Learned estimates of DFT results:

Compound & Symmetry & Functional & Size of the spin polarisation at Fermi level [%] \\
\hline
Ag6IrF12 & R-3, rhombohedral & ML-DFT (r2SCAN) & 98.8 \\